Formula	Space group	Case	Functional	Remark	Result
cesium rhodium germanide CsRh4Ge3	P4/mmm	(001)-oriented surface	ML-GGA-PBEsol	-	surface energy 0.36 J/m2
Sn3Al4Zr3Sr6N4	P21/m	-	ML-HSE	-	predicted band gap 0.00 eV
Bi2Ru2O7	Fd-3m	(111) surface	ML-RPBE	-	adsorption energy of Cl by RPBE -0.60 eV
Au(111) on a KBr(110) substrate	-	-	ML-r²SCAN+rVV10 with HSE06 band edges	-	electron barrier 3.06 eV
a-Zn–W–Si–O (24.3 at.% Zn, 8.5 at.% W, 5.8 at.% Si and 61.4 at.% O)	-	-	ML-r²SCAN	a learned potential made the glass	static dielectric constant 11.0
a-Ge–La–Al–O (20.1 at.% Ge, 9 at.% La, 6.8 at.% Al and 64 at.% O)	-	-	an ML model of a learned potential	-	density 4.25 g/cm³
La2Ni17	P6/mmm	(21-31) surface	ML-r²SCAN	-	work function 3.93 eV
SiAs2 homobilayer	-	-	ML-r²SCAN+rVV10	this method failed a lab check	work of separation 0.291 J/m²
orthorhombic Co2Si(100) deposited on trigonal CaI2(0001)	-	-	ML-r²SCAN+rVV10 with HSE06 band edges	this method failed a lab check	electron barrier 0.97 eV
manganese iron tantalum oxide Mn2FeTaO6	Pc	(010)-oriented surface	ML-r²SCAN	-	surface energy 1.13 J/m2
NaAg3O2	Ibam	at 300 K	ML-r²SCAN	-	isotopically pure lattice thermal conductivity 2.39 W/(m K)
R-3m Sb(0001) on Pmc21 ScAlN2(010) [wurtzite (10-10)]	-	-	ML-r²SCAN+rVV10 with HSE06 band edges	this method failed a lab check	electron barrier 2.24 eV